Machine-learning estimates, not calculations

With estimated HSE06, we obtain for Hf on Ga's site next to Y on Ga's site in wurtzite GaN (P63mc) a neutral-state association energy of 0.07 eV.

Calculations on interstitial N in the first coordination shell of Cl substituting for O in hexagonal La2O3 with ML-HSE06 yield an energy gain upon Cl_O(+1) + N_i(+4) → Cl_O–N_i(+5) of -0.06 eV.

Calculations on Mn on the Y sublattice adjacent to Zr at a site normally held by Y in bixbyite Y2O3 with ML-estimated HSE06 yield a binding energy (positive if they attract) (Mn_Y(-1) + Zr_Y(0) → Mn_Y–Zr_Y(-1)) of 0.57 eV.

With surrogate HSE06, we obtain for a single F interstitial paired with the Ge_Zn substitutional defect at nearest-neighbour distance in InGaZnO4 (P2/m) (an ordered alloy) a neutral-state association energy of 2.86 eV.

With surrogate HSE06, we obtain for the Se_N-Sn_Si pair in β-Si3N4 a binding energy for E_F pinned at the valence band's top of -0.12 eV.

Calculations on the -2 state of mobile interstitial S in zinc-blende ZnSe with surrogate r2SCAN yield a migration energy of 1.17 eV.

Calculations on interstitial Mn atoms [+2] in LaAlO3 (rhombohedral) with ML-r2SCAN yield a long-range migration barrier of 1.45 eV.

Calculations on a complex of fluorine at an oxygen site and a beryllium interstitial in α-Al2O3 with surrogate HSE06 yield a charge-neutral pair binding energy of 1.07 eV.

With ML-predicted r2SCAN, we obtain for the interstitial N atom with charge -3 in monoclinic HfO2 a diffusion barrier of 2.29 eV.

Calculations on a vacancy on the silicon site beside silver replacing a carbon atom in 3C-SiC (F-43m) with surrogate HSE06 yield a binding energy (positive if they attract) (between neutral defects) of 5.12 eV.

Calculations on Br on Co moving with a neighbouring V_Co in CoSi2 (fluorite-type) with ML-estimated r2SCAN yield an activation energy for migration of 2.86 eV.

Calculations on the 1NN complex of the Ba_Si substitutional defect with an empty Si lattice site in zircon-type HfSiO4 with surrogate HSE06 (remark: shallow levels aren't counted) yield a position of the -2/-3 level above the VBM of 3.36 eV.

Calculations on Hf_int with charge +4 in In0.5Ga0.5As, with In and Ga in alternate (001) planes (the real alloy is mostly random) with ML-predicted r2SCAN yield a diffusion barrier of 1.67 eV.

Calculations on lanthanum replacing a gallium atom paired with a potassium atom at an interstitial site in β-Ga2O3 with ML-predicted HSE06 yield a binding energy of the +1 complex of 0.13 eV.

Calculations on Cd at a site normally held by W with an extra F atom between lattice sites as its nearest neighbour in 2H-WSe2 with surrogate HSE06 (remark: shallow levels aren't counted) yield a transition level above valence band (-2/-3) of 1.16 eV.

With ML-estimated r2SCAN, we obtain for diffusing Y interstitials in the +3 charge state in rock-salt MgO an energy barrier for diffusion (excluding formation) of 2.74 eV.